Surrogate-model predictions

According to surrogate r2SCAN+rVV10, CoSi$_2$ (111)/zinc-blende BN (110) (remark: this method failed a lab check: work of separation) has a work of separation of 1.08 J/m².

According to surrogate r2SCAN+rVV10, hexagonal CdS (0001)B/RbHoSe$_2$ (0001) has a work of separation of 0.57 J/m².

According to surrogate r2SCAN+rVV10, Zr$_5$Al$_3$C (10-10)/LaPt$_2$ (100) has a work of separation of 3.2 J/m².

According to surrogate r2SCAN+rVV10, Ta(110) on Y-ended YB2(0001) (aluminium diboride structure) (remark: this method has passed no lab check, and failed one on pairs that react) has a work of separation of 2.85 J/m².

At the surrogate r2SCAN+rVV10 level, Pd (110)/Ca$_3$BiN (110) (remark: this method failed a lab check: work of separation) shows a work of separation of 2.57 J/m².

At the surrogate r2SCAN+rVV10 level, LiTl (110)/TiAl (001) shows a work of separation of 2.61 J/m².

At the surrogate r2SCAN+rVV10 level, TbHg (111)/YNi$_2$ (111) shows a work of separation of 3.55 J/m².

At the surrogate r2SCAN+rVV10 level, P63/mmc Hf3Al3C5(0001) on P-6m2 ZrTe(11-20) shows a work of separation of 1.94 J/m².

According to surrogate r2SCAN+rVV10, Ti$_6$Ge$_5$ (011)/Tl (0001) has a work of separation of 1.65 J/m².

At the surrogate r2SCAN+rVV10 level, Mn$_2$Au (001)/Nd (0001) shows a work of separation of 2.69 J/m².

At the surrogate r2SCAN+rVV10 level, P-3m1 AgScSe2(10-12) on I4122 CdAs2(100) shows a work of separation of 0.77 J/m².

At the surrogate r2SCAN+rVV10 level, Pd (100)/hexagonal YSi$_2$ (10-10) shows a work of separation of 5.14 J/m².

At the surrogate r2SCAN+rVV10 level, FeF$_2$ (001)/LuN (100) shows a work of separation of 2.17 J/m².

According to surrogate r2SCAN+rVV10, ThRh$_3$ (100)/Co$_2$Al$_9$ (001) has a work of separation of 5.99 J/m².

According to surrogate r2SCAN+rVV10, Zr(0001) on ZrO2(110) (polar orthorhombic hafnia structure) (remark: this method failed a lab check: a work of adhesion's change between two substrates) has a work of separation of 2.47 J/m².

At the surrogate r2SCAN+rVV10 level, LuPd (110)/NbGe$_2$ (0001) shows a work of separation of 2.79 J/m².